Approximate values: calculated results with some random noise added.

In this work, the barrier to long-range migration in three dimensions for Mo migration by the vacancy mechanism in W (Im-3m, bcc, on W's site, paired with a vacancy of W) at the approximate r²SCAN level is about 2.04 eV.
The approximate HSE06 data give the barrier to migration along the (0 0 1) plane for F hopping between interstitial positions in bulk 2H-WS<sub>2</sub> (P6<sub>3</sub>/mmc, no. 194, 1- charge state) (remark: r2SCAN's barrier changed by -0.12 eV from the smaller supercell to the larger, so it may not be converged in the cell's size) as 0.96 eV.
For P hopping between interstitial positions in rhombohedral LiTaO<sub>3</sub> (R3c, no. 161, 5+ charge state) (remark: In r2SCAN a form with the displaced host atom further from the guest, or the host further rearranged, lies up to 1.1 eV below the lowest compact form; The lowest form's or the saddle's largest moves, in the smaller cell and then in HSE06, add up to over 0.8 Å, so HSE06's value is less sure), the barrier to long-range migration in three dimensions expected from approximate HSE06 is 1.93 eV.
In the case of P hopping between interstitial positions in wurtzite ZnO (P6<sub>3</sub>mc, no. 186, 3+ charge state) (remark: In r2SCAN a form with the displaced host atom further from the guest, or the host further rearranged, lies up to 0.3 eV below the lowest compact form; At the lowest form or the saddle a carrier is only weakly bound, and spreads over much of the supercell), the barrier to migration along the (0 0 1) plane from approximate HSE06 is about 1.2 eV.
With the approximate HSE06 functional, the barrier to long-range migration in three dimensions for Ge hopping between interstitial positions in rhombohedral LaAlO<sub>3</sub> (R-3c, no. 167, neutral charge state) (remark: r2SCAN's barrier changed by -0.39 eV from the smaller supercell to the larger, so it may not be converged in the cell's size) works out to about 1.30 eV.
Note that the approximate r²SCAN barrier to long-range migration in three dimensions for Be hopping between interstitial positions in bixbyite In<sub>2</sub>O<sub>3</sub> (Ia-3, no. 206, 2+ charge state) is 2.1 eV.
The approximate r²SCAN value of the barrier to long-range migration in three dimensions for vacancy-mediated Cl diffusion on the O sublattice in bixbyite In<sub>2</sub>O<sub>3</sub> (Ia-3, no. 206, 3+ charge state) is 2.6 eV.
Approximate r²SCAN puts the barrier to long-range migration in three dimensions for S hopping between interstitial positions in tetragonal SrTiO<sub>3</sub> (I4/mcm, no. 140, neutral charge state) at 1.34 eV.
Method: approximate HSE06; property: barrier to long-range migration in three dimensions; structure: Be hopping between interstitial positions in anatase TiO<sub>2</sub> (I4<sub>1</sub>/amd, no. 141, 2+ charge state); value: about 0.63 eV.
